These calculated values have been blurred a little, so none is exact

La on Zr's site next to P on Si's site in ZrSiO4 [I41/amd] was studied in approximate DFT-HSE06, where its E_bind for neutral pair from neutral constituents (positive = bound) equals 5.77 eV.
A nearest-neighbor O_i–Ti_Si pair in 4H-SiC was studied in approximate DFT-HSE06, where its E_bind for Fermi level at the conduction band minimum (positive = bound) equals 0.79 eV.